{"formula": "MgMnZn₆Ni₆Pt₃", "sg": "Pmm2, #25", "xc": "ML-r2SCAN", "shear elastic modulus [GPa]": 64}